# Properties predicted by machine learning (not calculations)

At the ML-HSE06 + spin-orbit coupling level, the Si$_{0.71875}$Ge$_{0.28125}$/Si$_{0.03125}$Ge$_{0.84375}$Sn$_{0.125}$ heterojunction on Ge$_{0.875}$Sn$_{0.125}$(001) (remark: this method failed a lab check) shows a conduction band offset ΔE$_{c}$ (positive if lower in Si$_{0.71875}$Ge$_{0.28125}$) of 0.45 eV. According to ML-HSE06 + spin-orbit coupling, In0.1875Al0.75Ga0.0625As/MgS on GaAs(001) (remark: this method failed a lab check) has a conduction band offset ΔE$_{c}$ (positive if lower in In$_{0.1875}$Al$_{0.75}$Ga$_{0.0625}$As) of 0.17 eV. At the ML-HSE06 + spin-orbit coupling level, the Zn$_{0.875}$Cd$_{0.125}$Se/Zn$_{0.9375}$Mg$_{0.0625}$Se heterojunction on Zn$_{0.8125}$Cd$_{0.1875}$Se$_{0.5625}$Te$_{0.4375}$(001) (remark: this method failed a lab check) shows a conduction band offset ΔE$_{c}$ (positive if lower in Zn$_{0.875}$Cd$_{0.125}$Se) of 0.13 eV. According to ML-HSE06 + spin-orbit coupling, the Si$_{0.25}$Ge$_{0.75}$/MgS$_{0.5}$Se$_{0.5}$ heterojunction on Ge(001) (remark: this method failed a lab check) has a conduction band offset ΔE$_{c}$ (positive if lower in Si$_{0.25}$Ge$_{0.75}$) of 0.37 eV. According to ML-HSE06 + spin-orbit coupling, the In$_{0.75}$Al$_{0.25}$As/In$_{0.25}$Al$_{0.125}$Ga$_{0.625}$As$_{0.5}$Sb$_{0.5}$ heterojunction on AlAs$_{0.75}$Sb$_{0.25}$(001) (remark: this method failed a lab check) has a conduction band offset ΔE$_{c}$ (positive if lower in In$_{0.75}$Al$_{0.25}$As) of 0.36 eV. At the ML-HSE06 + spin-orbit coupling level, MgSe0.9375Te0.0625/In0.6875Al0.3125P on InP(001) (remark: this method failed a lab check) shows a conduction band offset ΔE$_{c}$ (positive if lower in MgSe$_{0.9375}$Te$_{0.0625}$) of -0.31 eV. According to ML-HSE06 + spin-orbit coupling, the indium antimonide/Al$_{0.5625}$Ga$_{0.4375}$As$_{0.25}$Sb$_{0.75}$ heterojunction on InP(001) (remark: this method failed a lab check) has a conduction band offset ΔE$_{c}$ (positive if lower in InSb) of 0.61 eV. At the ML-HSE06 + spin-orbit coupling level, the In$_{0.1875}$Ga$_{0.8125}$As$_{0.625}$P$_{0.125}$Sb$_{0.25}$/CdS$_{0.6875}$Te$_{0.3125}$ heterojunction on CdS$_{0.6875}$Se$_{0.3125}$(110) (remark: this method failed a lab check) shows a conduction band offset ΔE$_{c}$ (positive if lower in In$_{0.1875}$Ga$_{0.8125}$As$_{0.625}$P$_{0.125}$Sb$_{0.25}$) of 0.06 eV.